# Approximate values from a learned model (not calculations)

compound & symmetry & functional & remark & minimum lattice thermal conductivity [W/(m K)] \\
\hline
CuMg$_{2}$N$_{2}$ & I4/mmm & ML-r²SCAN+rVV10 & probably metallic, and in good metals electrons carry most of the heat & 1.60 \\
Sc18Co4Bi6PtRh3 & P63mc & ML-r2SCAN & probably metallic, and in good metals electrons carry most of the heat & 0.681 \\
ScMg$_{4}$Bi$_{5}$ & P4/mmm & ML-r2SCAN & probably metallic, and in good metals electrons carry most of the heat & 0.337 \\
Gd$_{2}$Er$_{3}$Cr$_{30}$Si$_{30}$ & Cccm & ML-r2SCAN & probably metallic, and in good metals electrons carry most of the heat & 1.54 \\
α-Dy$_{2}$S$_{3}$ & - & ML-r2SCAN & - & 0.722 \\
SrSn8 & I4/mmm & ML-r2SCAN & probably metallic, and in good metals electrons carry most of the heat & 0.338 \\
AgTaMoO$_{6}$ & P-31c & ML-r2SCAN & - & 0.814 \\
BaLa$_{4}$Ni$_{5}$O$_{12}$ & P4/m & ML-r2SCAN & - & 1.26 \\
HfMn$_{2}$Al$_{2}$C & P4/mmm & ML-r2SCAN & probably metallic, and in good metals electrons carry most of the heat & 1.28 \\
InBP$_{2}$O$_{8}$ & P6$_{3}$/mcm & ML-r2SCAN & - & 1.63 \\
Ba$_{3}$MoN$_{3}$ & P6$_{3}$/m & ML-r2SCAN & probably metallic, and in good metals electrons carry most of the heat & 0.517 \\
Y$_{3}$Co$_{4}$CuPtPb$_{4}$ & C2/m & ML-r2SCAN & probably metallic, and in good metals electrons carry most of the heat & 0.543 \\